Estimated by a model fitted to DFT

I-42d ZnSnAs2(110) on P4/nmm NdOBr(001) by surrogate r²SCAN+rVV10 => work of separation 0.26 J/m²
Im-3m Ta(110) on Pm-3m HoTl(111) by surrogate r²SCAN+rVV10 => work of separation 2.8 J/m²
SrP(10$\bar{1}$0) grown on Ca$_{3}$SnO(110) by surrogate r²SCAN+rVV10 => work of separation 1.27 J/m²
In(101) on Nb2O5(110) (B-type pentoxide structure) by surrogate r²SCAN+rVV10 (remark: this method failed a lab check: a work of adhesion's change between two substrates) => work of separation 0.8 J/m²
Pmn21 WTe2(001) on Fm-3m LaH2(110) by surrogate r²SCAN+rVV10 => work of separation 0.99 J/m²
Ti$_{5}$Si$_{3}$(0001) grown on Mo(100) by surrogate r²SCAN+rVV10 => work of separation 4.33 J/m²
K(110) on TaN(10−10) (tungsten carbide structure) by surrogate r²SCAN+rVV10 (remark: this method has passed no lab check, and failed one on pairs that react) => work of separation 1.19 J/m²
Ni$_{3}$Se$_{2}$(10$\bar{1}$1) grown on AlTi$_{4}$N$_{3}$(0001) by surrogate r²SCAN+rVV10 => work of separation 3.67 J/m²
MgF$_{2}$(100) grown on PbCl$_{2}$(101) by surrogate r²SCAN+rVV10 => work of separation 0.41 J/m²
MoC(10$\bar{1}$1) grown on Ni$_{2}$Ge(100) by surrogate r²SCAN+rVV10 => work of separation 3.92 J/m²
Pd$_{2}$Si(0001) grown on TiAl$_{3}$(112) by surrogate r²SCAN+rVV10 => work of separation 3.1 J/m²
CuAu(110) grown on CuCl(110) by surrogate r²SCAN+rVV10 (remark: this method failed a lab check: work of separation) => work of separation 0.96 J/m²
PtIn$_{2}$(110) grown on KBr(110) by surrogate r²SCAN+rVV10 (remark: this method failed a lab check: work of separation) => work of separation 0.44 J/m²
Ti$_{3}$AlC$_{2}$(0001) grown on NiS(11$\bar{2}$0) by surrogate r²SCAN+rVV10 => work of separation 4.11 J/m²
Mo(100) grown on TiRu(110) by surrogate r²SCAN+rVV10 => work of separation 4.75 J/m²
Fm-3m NaF(100) on Fm-3m SrO(100) by surrogate r²SCAN+rVV10 => work of separation 0.38 J/m²
Pnma PtGe(011) on Fm-3m PrH2(111) by surrogate r²SCAN+rVV10 => work of separation 1.91 J/m²
PtSb(10$\bar{1}$0) grown on Ti$_{3}$Al(0001) by surrogate r²SCAN+rVV10 => work of separation 2.97 J/m²
MgPd(100) grown on Cu$_{3}$NbS$_{4}$(100) by surrogate r²SCAN+rVV10 (remark: this method failed a lab check: work of separation) => work of separation 1.3 J/m²
SrSn(111) grown on SrTe(100) by surrogate r²SCAN+rVV10 (remark: this method failed a lab check: work of separation) => work of separation 0.45 J/m²
Pmmn CuTe(001) on Pm-3n Mo3Ge(100) by surrogate r²SCAN+rVV10 => work of separation 1.85 J/m²
PtGe(011) grown on Cu$_{3}$Sn(001) by surrogate r²SCAN+rVV10 => work of separation 1.69 J/m²
SrNbO$_{3}$(101) grown on ZnIn$_{2}$Se$_{4}$(100) by surrogate r²SCAN+rVV10 (remark: this method failed a lab check: work of separation) => work of separation 1.21 J/m²
I-42m Cu2WS4(001) on Fd-3m C(100) by surrogate r²SCAN+rVV10 => work of separation 2.28 J/m²
TiC(100) grown on AuSn(10$\bar{1}$0) by surrogate r²SCAN+rVV10 => work of separation 1.27 J/m²
Sn(101) grown on TbNiSb(110) by surrogate r²SCAN+rVV10 (remark: this method failed a lab check: work of separation) => work of separation 1.49 J/m²
Ag$_{2}$GeO$_{3}$(011) grown on KHgF$_{3}$(110) by surrogate r²SCAN+rVV10 => work of separation 0.98 J/m²
TaRu(110) grown on HfGeO$_{4}$(112) by surrogate r²SCAN+rVV10 (remark: this method failed a lab check: work of separation) => work of separation 3.06 J/m²
NiSb(10$\bar{1}$0) grown on Nb$_{3}$Ge(100) by surrogate r²SCAN+rVV10 => work of separation 2.96 J/m²
Co$_{2}$Si(100) grown on monoclinic BiVO$_{4}$(010) by surrogate r²SCAN+rVV10 (remark: this method failed a lab check: work of separation) => work of separation 1.89 J/m²
P41212 Ti5Si4(101) on I4/mmm Ca4Bi2O(001) by surrogate r²SCAN+rVV10 (remark: this method failed a lab check: work of separation) => work of separation 1.16 J/m²
Fe$_{3}$Al$_{2}$Si$_{4}$(001) grown on PtSi(100) by surrogate r²SCAN+rVV10 => work of separation 3.78 J/m²